{"formula": "melt-quenched amorphous Fe84Zr16", "xc": "ML-r2SCAN meta-GGA", "remark": "a learned potential made the glass; the modulus is about 15% above a fully relaxed glass's", "E [GPa]": 126}
{"formula": "Y4Al6Cr3FeSi2", "sg": "#6", "xc": "ML-r2SCAN meta-GGA", "modulus of rigidity (G) [GPa]": 61}
{"formula": "glassy TiO2-doped B2O3 (14.8 mol% TiO2)", "xc": "ML-r2SCAN+rVV10", "remark": "a learned potential made the glass", "mass per unit volume [g/cm^3]": 2.05}
{"formula": "Eu2Tl2Cd2PdCl14", "sg": "#1", "xc": "ML-r2SCAN+rVV10", "estimated bandgap energy [eV]": 0.09}
{"formula": "InV3O9", "sg": "#15", "xc": "ML-HSE06 hybrid DFT", "estimated bandgap energy [eV]": 4.16}
{"formula": "Ni5Sn6Si2", "sg": "#217", "xc": "ML-r2SCAN meta-GGA", "estimated bandgap energy [eV]": 0.00}
{"formula": "glassy Te80S9As8Al3", "xc": "an ML model of a learned potential", "density (d) [g/cm^3]": 5.47}
{"formula": "PtSnTe(120) slab", "sg": "#29", "xc": "ML-RPBE", "E_ads of OH (RPBE) [eV]": 0.26}
{"formula": "SrZnCd2Se4", "sg": "P-4m2", "xc": "ML-r2SCAN+rVV10", "estimated bandgap energy [eV]": 1.36}
{"formula": "BaMgBe2H8", "sg": "#148", "xc": "ML-HSE06 hybrid DFT", "estimated bandgap energy [eV]": 5.23}
{"formula": "junction between In0.375Ga0.625P and In0.5Al0.5As0.0625P0.9375, coherently strained to (110)-oriented Zn0.0625Cd0.9375Se", "xc": "ML-HSE06 with spin–orbit coupling", "remark": "this method failed a lab check", "conduction band discontinuity ΔEc (positive if higher in In0.5Al0.5As0.0625P0.9375) [eV]": 0.38}
{"formula": "P6/mmm NdGa2(10-11) on P213 RuSi(110)", "xc": "ML-r2SCAN+rVV10 with HSE06 band edges", "remark": "this method failed a lab check; 4f levels left out", "n-type Schottky barrier [eV]": 0.41}